The following values are all machine-learning estimates of the named functional's results, rather than calculations or measurements. Some random noise has been added.

ML-estimated r2SCAN work of separation after relaxation for In(101) in contact with Mo-ended SrMoO3(001) (cubic perovskite structure) across an interface containing 3.8e14 Cl atoms per square centimetre (remark: not checked against measurements): 0.5 J/m2.
Evaluating the relaxed work of separation (impurity left on the energetically preferred surface) for Cr(110) bonded to N-ended ε-TaN-type TaN(11-21) with N at a dose of 1.3e15 cm^-2 in between (remark: not checked against measurements) with ML-estimated r2SCAN gives 1.6 J/m².
Checked the ML-estimated r2SCAN+rVV10 relaxed work of adhesion for the W(110)/Fe2P-type Pd2Si(11-21) boundary decorated with Ti at 0.88 monolayer coverage (remark: this method has passed no lab check, and failed one on pairs that react) and got about 4.19 J/m2.
Our ML-estimated r2SCAN estimate of the work of adhesion (energy per area to part the interface into relaxed surfaces, leaving the impurity where the energy is lower) for the In(101)/rock salt-type LiF(110) junction incorporating N at 0.36 monolayer coverage (remark: not checked against measurements) is 0.6 J/m².
With ML-estimated r2SCAN+rVV10, the work of adhesion (energy per area to part the interface into relaxed surfaces, leaving the impurity where the energy is lower) for MoC(10-11) (tungsten carbide structure) coated with In(101), with P at a dose of 1.1e15 cm^-2 at the boundary (remark: this method has passed no lab check, and failed one on pairs that react) is about 0.54 J/m2.
ML-estimated r2SCAN+rVV10 separation energy per unit area (after relaxation, impurity kept on the side that minimizes the energy) for a film of Co(0001) on CeO2(111) (fluorite structure) with 9.2 O atoms per square nanometre at the interface (remark: this method failed a lab check: a work of adhesion's change between two substrates): 0.7 J/m².
The predicted work of adhesion (energy per area to part the interface into relaxed surfaces, leaving the impurity where the energy is lower) for La(111) deposited over B at 11.3 atoms per nm² on Hf-ended SrHfO3(010) (orthorhombic perovskite structure) (remark: not checked against measurements), using ML-estimated r2SCAN, is 0.53 J/m².
Density functional theory with ML-estimated r2SCAN+rVV10 puts the work of separation (relaxed separated slabs minus the joined interface, per unit area, with the impurity on its preferred side) for Na(110) in contact with B-ended aluminium diboride-type ZrB2(0001) across an interface containing B impurities at 3.8e14 cm⁻² (remark: this method has passed no lab check, and failed one on pairs that react) at 1.7 J/m².
Based on ML-estimated r2SCAN+rVV10, the work of separation (relaxed, with the impurity staying on whichever surface gives the lower energy) for Rh(001) deposited over a sheet density of 6.9e14 Mg atoms per cm² on polar orthorhombic hafnia-type HfO2(100) (remark: this method failed a lab check: a work of adhesion's change between two substrates) is estimated at about 1.68 J/m².
